Rough figures, taken from calculations and perturbed at random

{"formula": "anatase TiO2", "case": "Hf interstitial carrying total charge +4", "xc": "approximate HSE06", "hopping barrier for long-range diffusion (in all three dimensions) [eV]": 1.76}
{"formula": "LiTaO3", "sg": "R3c", "case": "P atom at an interstitial site with charge +3, rhombohedral", "xc": "approximate r2SCAN", "long-range migration barrier (within the (0 0 1) plane) [eV]": 4}
{"formula": "3C-SiC", "case": "H atom at an interstitial site, q = -1", "xc": "approximate r2SCAN", "remark": "The final single points moved r2SCAN's barrier by -0.21 eV, so it depends on the k-points, or on which electronic state a run finds; At the lowest form or the saddle a carrier is only weakly bound, and spreads over much of the supercell", "migration barrier (in all three dimensions) [eV]": 1.26}
{"formula": "W", "case": "diffusing N interstitials, bcc", "xc": "approximate r2SCAN", "energy barrier for diffusion (excluding formation) (in all three dimensions) [eV]": 0.87}
{"formula": "α-Al2O3", "case": "diffusing Ag interstitials with charge +2, unpaired electrons: 1", "xc": "approximate HSE06", "kinetic barrier to long-range diffusion (in all three dimensions) [eV]": 1.81}
{"formula": "monoclinic ZrO2", "case": "interstitial Ti, q = +2", "xc": "approximate r2SCAN", "remark": "If the spin changes on the way, to 2 unpaired electrons, the barrier in HSE06 could be as low as 2.35 eV", "migration barrier (along [1 0 1]) [eV]": 2.16}
{"formula": "polar orthorhombic HfO2", "case": "interstitially diffusing Au with charge -1", "xc": "approximate r2SCAN", "remark": "In r2SCAN a form with the displaced host atom further from the guest, or the host further rearranged, lies up to 0.1 eV below the lowest compact form", "hopping barrier for long-range diffusion (along [0 0 1]) [eV]": 1.36}
{"formula": "SiO2", "sg": "P3221", "case": "interstitial Mg atom [+2], α-quartz", "xc": "approximate r2SCAN", "long-range migration barrier (along [0 0 1]) [eV]": 0.04}
{"formula": "Si", "sg": "Fd-3m", "case": "Bi migration by the vacancy mechanism, diamond-cubic, on Si's site, paired with a vacancy of Si, charge +1", "xc": "approximate HSE06", "remark": "r2SCAN's barrier changed by -0.30 eV from the smaller supercell to the larger, so it may not be converged in the cell's size; In r2SCAN, at the lowest form, the triplet lies only +0.11 eV from the closed shell before it relaxes, and it has a path only in the smaller cell", "kinetic barrier to long-range diffusion (in all three dimensions) [eV]": 1.5}
{"formula": "Y3Al5O12", "sg": "Ia-3d", "case": "migration of interstitial In, garnet, charge +3", "xc": "approximate HSE06", "energy barrier for diffusion (excluding formation) (in all three dimensions) [eV]": 0.86}
{"formula": "YF3", "sg": "Pnma", "case": "interstitial Ni diffusion, orthorhombic, charge +2, unpaired electrons: 2", "xc": "approximate r2SCAN", "long-range migration barrier (along [0 1 0]) [eV]": 1.96}
{"formula": "bixbyite Y2O3", "case": "Mn in interstitial configuration [+3], unpaired electrons: 4", "xc": "approximate r2SCAN", "remark": "r2SCAN's barrier changed by -0.33 eV from the smaller supercell to the larger, so it may not be converged in the cell's size", "diffusion barrier (in all three dimensions) [eV]": 1.18}